1. WCo7 (space group P-6m2): ML-r²SCAN intrinsic resistivity at 300 K 29.9 μΩ cm